However they are worded, all statements below give machine-learned estimates of the named method's results, not calculations or measurements. Some random noise has been added.

Evaluating the incremental binding energy (separate cluster and interstitial minus the combined complex, all neutral) for the complex formed when interstitial Nb joins the AlV cluster in Ge (Fd-3m) with ML-HSE06 gives 2.4 eV.
Density functional theory with ML-r2SCAN puts the dopant segregation energy (positive if the dopant prefers the semiconductor interior to every interface site) for a single N atom replacing Ge at the interface of amorphous Ho0.7Si0.3O1.41N0.16 on Ge(001) (remark: an idealized interface; a learned potential made the glass) at -1.11 eV.
In the case of the CoSi/Si(111) interface with Pd at an interstitial site (remark: an idealized interface), the dopant segregation energy from ML-r2SCAN is about -1.4 eV.
With exchange and correlation described by ML-HSE06, the pair binding energy for the nearest-neighbour configuration of Co on the Si sublattice and the W_i defect in SiGe (remark: all defects neutral) is 2.34 eV.
Checked the ML-r2SCAN separation energy per unit area (after relaxation, impurity kept on the side that minimizes the energy) for an interface holding Mn at an areal density of 11.5 nm^-2 between Mo(110) and TiO2-ended SrTiO3(001) (cubic perovskite structure) (remark: not checked against measurements) and got 2.49 J/m².
Within the ML-r2SCAN approximation, the energy of segregation (dopant at the optimal interface site minus dopant in the semiconductor) for an interface between NiGe and SiGe(001) containing substitutional N (remark: an idealized interface) takes the value -1.1 eV.
Next is Pd(001) on ZrO2(101) (tetragonal zirconia structure) with Cl at 0.75 monolayer coverage trapped beneath the film (remark: not checked against measurements), where ML-r2SCAN puts the relaxed work of separation (impurity left on the energetically preferred surface) at 0.04 J/m2.
Using ML-HSE06, we find that the binding energy (energy released when two neutral defects form a neutral pair) for SiGe (F-43m) with the Zr_Si substitutional defect sitting right next to Zn substituting for Ge is about 1.2 eV.
According to ML-r2SCAN, the best-site segregation energy for an interstitial B atom sitting between the Li film and the Si(001) surface (remark: an idealized interface) equals -3.4 eV.
Density functional theory with ML-r2SCAN+rVV10 puts the work of separation for a film of W(110) on Sr-ended cubic perovskite-type SrVO3(001) with N at 10.3 atoms per nm² at the interface (remark: this method has passed no lab check, and failed one on pairs that react) at about 1.57 J/m2.
For reference, the ML-HSE06 binding energy for a defect pair in SiGe, ordered as zinc blende (the real alloy is random) with the Na_Ge substitutional defect next to In at a site normally held by Si (remark: all defects neutral) is about 0.9 eV.
The work of separation (relaxed, with the impurity staying on whichever surface gives the lower energy) that ML-r2SCAN assigns to the Zr(0001)/Hf-ended aluminium diboride-type HfB2(0001) boundary decorated with H at an areal density of 13.5 nm^-2 (remark: not checked against measurements) is 2.6 J/m².
In ML-r2SCAN+rVV10, the relaxed work of separation associated with the W(110)/andalusite-type Al2SiO5(001) interface with an amount of O equivalent to 0.56 ML (remark: this method failed a lab check: a work of adhesion's change between two substrates) is 1.3 J/m2.
ML-HSE06 puts the pair binding energy for a complex of one Ti atom in place of a host Si atom and substitutional Bi on the Si site at nearest-neighbour separation in Si (Fd-3m) (remark: all defects neutral) at about 1.4 eV.
In the case of the Pt(001)/SrF2(111) (fluorite structure) junction incorporating H impurities at 4.3e14 cm⁻² (remark: not checked against measurements), the relaxed work of separation from ML-r2SCAN is about 0.2 J/m².
Entry for Be occupying one W site and substitutional Cl on the Se site side by side in monolayer WSe2 (remark: all defects neutral): ML-HSE06 binding energy = about 2.6 eV.
Note on an interface between VSi2 (CrSi2 type) and Si(110) containing interstitial Nb (remark: an idealized interface): interface segregation energy (lowest-energy interface site minus semiconductor bulk site) with ML-r2SCAN is about -2.8 eV.
We report the ML-r2SCAN relaxed separation work for Cr(110) on NbO(110) (niobium monoxide structure) with 13.3 atoms/nm² of Cl between them (remark: not checked against measurements) as 1.8 J/m².
